Source of all values: a machine-learned model estimating the named method's output, not calculations or measurements. Some random noise has been added.

Within surrogate r²SCAN, the interface segregation energy for a single O interstitial located at the Si3Ge(001)/a-Ta0.8B0.2O2.3 boundary (remark: an idealized interface; a learned potential made the glass) comes to -1.56 eV.
Question: For the (Be_{Si} + Na_{Si}) complex in diamond cubic silicon, what is the binding energy (positive if they attract) (between neutral defects) in surrogate HSE? Answer: 2.15 eV.
For a system consisting of Zr-terminated zirconium tin carbide (0001) (211 MAX type) coated with vanadium(110), with 0.12 ML of N at the boundary (remark: this method has passed no lab check, and failed one on pairs that react), the surrogate r2SCAN+rVV10 relaxed adhesion energy (work per area to split the interface, minimized over which surface keeps the impurity) is about 4.52 J m-2.
Going by surrogate HSE, the pairing energy (isolated defects minus complex) for neutral defects for a Mg–Cr defect pair (MgGa–CrGa) in zinc-blende GaSb (F-43m, No. 216) should be 1.0 eV.
With the surrogate HSE functional, the total binding energy for the vacancy-centred AlB3V cluster in Si-I (remark: all defects neutral) works out to 2.9 eV.
Estimated segregation energy (minimum dopant energy over interface sites minus its energy within the semiconductor) for one Ta atom in an interstitial position at the TiRh3/SiGe(110) interface (remark: an idealized interface) (surrogate r²SCAN): -1.71 eV.
If you need the relaxed adhesion energy (work per area to split the interface, minimized over which surface keeps the impurity) for a layer of palladium(111) on a substrate of beryllium aluminate (100) (olivine type) with 4.1 atoms/nm² of C sandwiched between them (remark: not checked against measurements), surrogate r²SCAN gives about 1.5 J m-2.
Evaluating the binding energy for neutral pair from neutral constituents (energy cost of separating the pair) for S on Si's site next to interstitial O in diamond cubic Si (Fd-3m) with surrogate HSE gives 1.0 eV.
Within surrogate r²SCAN, the relaxed work of separation (cost per unit area of detaching the film, with the impurity on the more favourable face) for the sodium(110)/TiO2-terminated strontium titanate (001) (cubic perovskite type) interface after the addition of 5.8 atoms of H per square nanometre (remark: not checked against measurements) comes to 1.3 J m-2.
If you need the interfacial dopant segregation energy for the chromium/silicon(111) interface with a single Ti interstitial (remark: an idealized interface), surrogate r²SCAN gives -2.4 eV.
Here the interstitial trapping energy (energy before capture minus energy after, neutral charge states throughout) for a single Ni interstitial trapped by the Al2V cluster in silicon-I is given by surrogate HSE as 2.57 eV.
System: the vanadium(110)/lithium tantalate (10-10) (lithium niobate type) junction incorporating B impurities at 1.2e15 cm⁻² (remark: this method failed a lab check: a work of adhesion's change between two substrates); functional: surrogate r2SCAN+rVV10; film-substrate work of separation (including relaxation, with the impurity remaining on the surface where it is more stable): 1.23 J m-2.
Here the E_b (neutral defects, isolated defects minus complex) for Re on Si's site next to interstitial O in diamond cubic Si (Fd-3m) is given by surrogate HSE as 0.4 eV.
When the Ag_i defect placed at the platinum dialuminide-on-germanium(001) interface (remark: an idealized interface) is treated with surrogate r²SCAN, the segregation energy (best interface site versus semiconductor bulk, negative values favour pile-up) is -1.8 eV.
In surrogate r²SCAN, the interface segregation energy (lowest-energy interface site minus semiconductor bulk site) associated with an interstitial Nb atom at the silicon(111) face beneath a layer of palladium monogermanide (remark: an idealized interface) is about -1.4 eV.
Applied to copper(111) bonded to ruthenium dioxide (110) (rutile type) with 12.8 atoms of B per square nanometre in between (remark: not checked against measurements), surrogate r²SCAN gives the work of separation as 2.12 J m-2.
